These calculated values have been blurred a little, so none is exact

Compound; Space group; System; Functional; Remark; Result
3C-SiC; F4̄3m, cubic; Mn interstitial migration, doubly positive, unpaired electrons: 5; approximate r²SCAN; -; migration barrier in all three dimensions 2.72 eV
TiO2; P42/mnm; Ag migration by the interstitial mechanism, rutile, charge +1; approximate HSE; -; migration barrier Em in the [0 0 1] direction 0.04 eV
rock salt ZrN; Fm3̄m, cubic; migration of the F_{N}–Vac_{N} pair; approximate r²SCAN; -; migration barrier in all three dimensions 2.05 eV
bulk 2H-WSe₂; P6₃/mmc, hexagonal; Ga interstitial migration, singly positive; approximate r²SCAN; r2SCAN's barrier changed by -0.13 eV from the smaller supercell to the larger, so it may not be converged in the cell's size; migration barrier within the (0 0 1) plane 1.59 eV
wurtzite BeO; P6₃mc, hexagonal; Si interstitial migration, net charge 0; approximate r²SCAN; The test that the top is a first-order saddle didn't settle; migration barrier within the (0 0 1) plane 0.32 eV
rock salt TaC; Fm3̄m, cubic; migration of the Zn_{Ta}–Vac_{Ta} pair; approximate r²SCAN; The lowest form has the vacancy as far from the guest as the definition allows, so they may repel, and be kept together only by the definition; migration barrier in all three dimensions 4.53 eV
ZnO; -; migration of the F_{O}–Vac_{O} pair, singly positive; approximate HSE; -; migration barrier within the (0 0 1) plane 2.87 eV
Ge; Fd-3m; C migration by the interstitial mechanism, diamond-cubic, charge 0, unpaired electrons: 2; approximate r²SCAN; -; migration barrier in all three dimensions 0.37 eV
β-Ga₂O₃; C2/m, monoclinic; Al interstitial migration, triply positive; approximate r²SCAN; -; migration barrier Em in the [0 0 1] direction 0.8 eV
SnO2; P42/mnm; C migration by the vacancy mechanism, rutile, on O's site, paired with a vacancy of O, charge 0, unpaired electrons: 2; approximate HSE; At the lowest form or the saddle a carrier is only weakly bound, and spreads over much of the supercell; migration barrier Em in the [0 0 1] direction 2.47 eV
ZnS; F-43m; Se migration by the vacancy mechanism, zinc-blende, on S's site, paired with a vacancy of S, charge +2; approximate r²SCAN; -; migration barrier in all three dimensions 1.69 eV
InGaZnO4; P2/m; Ag migration by the interstitial mechanism, ordered crystalline, charge +1; approximate r²SCAN; -; migration barrier Em in the [0 1 0] direction 0.76 eV
zinc blende BN; F4̄3m, cubic; migration of the Sn_{B}–Vac_{B} pair, doubly negative; approximate HSE; -; migration barrier in all three dimensions 4.19 eV
zircon-type HfSiO₄; I4₁/amd, tetragonal; Pd interstitial migration, doubly positive; approximate HSE; -; migration barrier Em in the [0 0 1] direction 1.11 eV
GaP; -; Co interstitial migration, singly positive, unpaired electrons: 2; approximate HSE; -; migration barrier in all three dimensions 0.62 eV
GeO2; P3121; As migration by the interstitial mechanism, α-quartz, charge +3; approximate r²SCAN; -; migration barrier Em in the [0 1 0] direction 0.8 eV
C54 TiSi₂; Fddd, orthorhombic; migration of the Ta_{Ti}–Vac_{Ti} pair; approximate r²SCAN; -; migration barrier in all three dimensions 5.1 eV
bixbyite Y₂O₃; Ia3̄, cubic; K interstitial migration, singly positive; approximate HSE; -; migration barrier in all three dimensions 1.97 eV
rhombohedral YOF; R3̄m, rhombohedral; W interstitial migration, doubly positive; approximate r²SCAN; In r2SCAN the search met a form with two or more host atoms on other elements' sites, 3.1 eV under the path's top; migration barrier within the (0 0 1) plane 4.54 eV
GaAs; F-43m; H migration by the interstitial mechanism, zinc-blende, charge +1; approximate HSE; -; migration barrier in all three dimensions 0.51 eV
orthorhombic Si₂N₂O; Cmc2₁, orthorhombic; Cr interstitial migration, singly positive, unpaired electrons: 5; approximate r²SCAN; -; migration barrier Em in the [0 0 1] direction 0.6 eV
cuprite Cu₂O; Pn3̄m, cubic; B interstitial migration, singly negative; approximate r²SCAN; "The program warned of excitonic_instability at the lowest form or on the highest hop, so an electronic state may not be the lowest; The lowest form's or the saddle's largest moves, in the smaller cell and then in HSE06, add up to over 0.8 Å, so HSE06's value is less sure"; migration barrier in all three dimensions 2.06 eV
hcp Ti; P6₃/mmc, hexagonal; migration of the Ge_{Ti}–Vac_{Ti} pair; approximate r²SCAN; -; migration barrier within the (0 0 1) plane 0.93 eV
zinc blende BAs; F4̄3m, cubic; migration of the In_{B}–Vac_{B} pair, triply negative; approximate r²SCAN; The r2SCAN search in 216 sites also met a path whose top is at only about 3.4 eV; migration barrier in all three dimensions 3.53 eV